Estimates for ideal, clean interfaces

[ML-predicted r²SCAN+rVV10] film of Ca₂Si (100) on hexagonal CdSe (0001)A: work of separation = 1.16 J/m²
[ML-predicted r²SCAN+rVV10] film of FeNi₃ (100) on ZrSi₂ (021): work of separation = 4.15 J/m²
[ML-predicted r²SCAN+rVV10] Na (110)/Sn-terminated CaSnO₃ (010) (orthorhombic perovskite structure) interface (remark: this method failed a lab check: a work of adhesion's change between two substrates): work of separation = 1.79 J/m²
[ML-predicted r²SCAN+rVV10] film of hexagonal YSi₂ (101̄1) on NaCl (100) (remark: this method failed a lab check: work of separation): work of separation = 0.38 J/m²
[ML-predicted r²SCAN+rVV10] P63/mmc Mo2GaC(0001) on P6/mmm ThNi2(0001): work of separation = 5.01 J/m²
[ML-predicted r²SCAN+rVV10] film of Pt₂Ge (112̄1) on PdHg (101): work of separation = 2.47 J/m²
[ML-predicted r²SCAN+rVV10] film of CuAl₂ (110) on orthorhombic SrZrO₃ (010) (remark: this method failed a lab check: work of separation): work of separation = 1.64 J/m²
[ML-predicted r²SCAN+rVV10] film of NiAl (111) on wurtzite CuI (101̄0) (remark: this method failed a lab check: work of separation): work of separation = 1.7 J/m²
[ML-predicted r²SCAN+rVV10] film of ZrSi₂ (010) on NiSb₂ (010): work of separation = 2.15 J/m²
[ML-predicted r²SCAN+rVV10] R-3m MoB2(01-12) on P-3m1 TiSe2(0001): work of separation = 1.4 J/m²
[ML-predicted r²SCAN+rVV10] film of HfSe₃ (101̄) on Sr₂Sn (100): work of separation = 1.51 J/m²
[ML-predicted r²SCAN+rVV10] film of NbIr₃ (111) on Ti₃AlC₂ (0001): work of separation = 5.55 J/m²
[ML-predicted r²SCAN+rVV10] film of CaMg₂Bi₂ (0001) on Sc₂O₂S (0001): work of separation = 0.67 J/m²
[ML-predicted r²SCAN+rVV10] Im-3m K(110) on P63/mmc LiO(0001) (remark: this method failed a lab check: work of separation): work of separation = 0.72 J/m²
[ML-predicted r²SCAN+rVV10] film of V₂AlC (101̄0) on Ti₂AlN (101̄0): work of separation = 4.5 J/m²
[ML-predicted r²SCAN+rVV10] film of Cr₂AlC (0001) on NiSb (0001): work of separation = 4.31 J/m²